Machine-learning estimates, not calculations

When P on O's site next to S on O's site in beta-Ga2O3 (space group C2/m) is calculated with estimated hybrid DFT (HSE06), the binding energy Eb for EF at the CBM (> 0 is attractive) is 0.06 eV.

When a pair made of oxygen at an interstitial site and calcium incorporated on the aluminum sublattice in 2H-AlN is calculated with ML-predicted hybrid DFT (HSE06), the binding energy Eb for (Ca_Al-O_i)^× from Ca_Al^× + O_i^× (> 0 is attractive) is 0.99 eV.

When a pair made of lithium at an interstitial site and oxygen at a substitutional site in cubic diamond (C) is calculated with estimated hybrid DFT (HSE06), the binding energy Eb for (O_C-Li_i)^•• from O_C^• + Li_i^• (> 0 is attractive) is 0.23 eV.

When Zn on Ga's site next to interstitial vanadium (V, which isn't a vacancy) in InGaZnO4 (space group P2/m) (an ordered alloy) is calculated with ML-predicted hybrid DFT (HSE06), the binding energy Eb for (Zn_Ga-vanadium_i)^× from Zn_Ga′ + vanadium_i^• (> 0 is attractive) is 0.8 eV.

We ran estimated hybrid DFT (HSE06) on a pair made of sodium at an interstitial site and magnesium incorporated on the silicon sublattice in β-Si3N4 (space group P6_3/m, no. 176) and found that its binding energy Eb for EF at the VBM (> 0 is attractive) is 0.56 eV.

We ran ML-hybrid DFT (HSE06) on a pair made of phosphorus at a substitutional site and gallium at a substitutional site in diamond cubic Si (space group Fd-3m, no. 227) and found that its binding energy Eb for (Ga_Si-P_Si)^× from Ga_Si′ + P_Si^• (> 0 is attractive) is 0.78 eV.

We ran surrogate hybrid DFT (HSE06) on Ga on As's site next to W on Ga's site in zinc-blende GaAs (space group F-43m) and found that its binding energy Eb for (Ga_As-W_Ga)^• from Ga_As′ + W_Ga^•• (> 0 is attractive) is 2.17 eV.

We ran ML-estimated hybrid DFT (HSE06) on a pair made of sodium incorporated on the zirconium sublattice and lanthanum incorporated on the zirconium sublattice in m-ZrO2 and found that its binding energy Eb for neutral defects (> 0 is attractive) is 1.47 eV.